Values estimated by a neural network (not simulated directly)

Formula; Space group; Functional; Compression modulus [GPa]
PbIrSi; P6/mmm, #191; ML-r2SCAN+rVV10; 98
LaNiMn4; P-6m2, #187; ML-DFT-r2SCAN; 70
Ta3Cu12AgAu2; C2/m, #12; ML-DFT-r2SCAN; 178
Au3Ta2Nb2; C2/m, #12; ML-DFT-r2SCAN; 190
RbBa2TaO5; P-1; ML-DFT-r2SCAN; 59
La3Pu3Tl6PoS14; R3; ML-r2SCAN+rVV10; 38.7
AlSiTe; P3m1, #156; ML-r2SCAN+rVV10; 34.4
Cs3Ba21In2Pd12; Im-3, #204; ML-DFT-r2SCAN; 16.1
Ca6Mg3Ti4InRu5; P4_2/mnm, #136; ML-DFT-PBEsol; 58
La2Y5; C2/c, #15; ML-DFT-r2SCAN; 33.1
GeB4Se4; R-3; ML-DFT-r2SCAN; 41.4
CsTmSeS; P6_3/mmc, #194; ML-r2SCAN+rVV10; 46.5
La9Zr3ScCo4Rh3; Pmm2; ML-DFT-r2SCAN; 53
Cu2Bi2As4PdS; I-4m2; ML-DFT-r2SCAN; 75
LiRaB3S6; Cc, #9; ML-DFT-r2SCAN; 21.7
Ce2ScZr4S10; F-43m, #216; ML-DFT-r2SCAN; 75